All results below come from a machine-learned surrogate that estimates what the named method would give; none is a calculation or measurement. Some random noise has been added.

In this work, the relaxed work of separation for the Al(001)-on-Ti-ended TiB2(0001) (aluminium diboride structure) interface carrying O at a coverage of 0.17 ML (remark: not checked against measurements) at the estimated r2SCAN level is about 3.00 J/m2.
[estimated r2SCAN+rVV10] The relaxed separation energy per unit area for the Pd(001)/YOF(0001) (rhombohedral oxyfluoride structure) stack with an amount of H equivalent to 1.07 ML between the layers (remark: this method failed a lab check: a work of adhesion's change between two substrates) is 0.7 J/m2.
The estimated r2SCAN relaxed work of separation (impurity left on the energetically preferred surface) for Au(111) in contact with BaO-ended BaZrO3(001) (cubic perovskite structure) across an interface containing F at 0.79 monolayer coverage (remark: not checked against measurements) is about 0.6 J/m2.
For a layer of Pd(001) on a substrate of BaO-ended cubic perovskite-type BaTiO3(001) with 2.5e14 atoms/cm² of H sandwiched between them (remark: this method failed a lab check: a work of adhesion's change between two substrates), the relaxed separation work expected from estimated r2SCAN+rVV10 is about 1.1 J/m².
The estimated r2SCAN number for the work of separation (relaxed, with the impurity staying on whichever surface gives the lower energy) of Mo(110)/orthorhombic perovskite-type LaScO3(001) with 7.5e14 Cl atoms per square centimetre between film and substrate (remark: not checked against measurements) is about 0.1 J/m2.
